# Properties predicted by machine learning for real and hypothetical materials (not simulated directly)

Formula; Theory; Remark; Effective work function [eV]
ScTi electrode on a-HfSiO4; ML-DFT (r2SCAN); "a learned potential made the glass; this method failed a lab check"; 3.74
AuAg electrode on a-Al2O3; ML-DFT (r2SCAN); "a learned potential made the glass; this method failed a lab check"; 4.41
PtRu on amorphous ZrO2; ML-DFT (r2SCAN); "a learned potential made the glass; this method failed a lab check"; 4.81
crystalline Mo3Pd electrode on a-HfSiO4, with 4.5 interfacial O atoms per nm²; ML-DFT (r2SCAN); "a learned potential made the glass; this method failed a lab check"; 4.76
AlZn electrode on a-SiO2; ML-DFT (r2SCAN); "a learned potential made the glass; this method failed a lab check"; 4.00
Pd3Cu electrode on a-ZrO2; ML-DFT (r2SCAN); "a learned potential made the glass; this method failed a lab check"; 4.80
Ir3Tc electrode on a-ZrO2; ML-DFT (r2SCAN); "a learned potential made the glass; this method failed a lab check"; 4.68
BiTa electrode on a-ZrO2; ML-DFT (r2SCAN); "a learned potential made the glass; this method failed a lab check"; 4.28
crystalline Hf3WC4 electrode on a-ZrO2, with 4.5 interfacial O atoms per nm²; ML-DFT (r2SCAN); "a learned potential made the glass; this method failed a lab check"; 3.61
ZnSc electrode on a-SiO2; ML-DFT (r2SCAN); "a learned potential made the glass; this method failed a lab check"; 3.44
Os3W electrode on a-ZrO2, with 7 interfacial O atoms per nm²; ML-DFT (r2SCAN); "a learned potential made the glass; this method failed a lab check"; 5.01
Re electrode on a-HfSiO4, with 4.5 interfacial O atoms per nm²; ML-DFT (r2SCAN); "a learned potential made the glass; this method failed a lab check"; 4.85
largely disordered CdPt electrode on a-Al2O3, with 4.5 interfacial O atoms per nm²; ML-DFT (r2SCAN); "a learned potential made the glass; this method failed a lab check"; 5.63
MgTi electrode on a-HfO2; ML-DFT (r2SCAN); "a learned potential made the glass; this method failed a lab check"; 3.34
LaNi electrode on a-ZrO2; ML-DFT (r2SCAN); "a learned potential made the glass; this method failed a lab check"; 3.57
crystalline Ti3TcN4 on amorphous ZrO2; ML-DFT (r2SCAN); "a learned potential made the glass; this method failed a lab check"; 3.73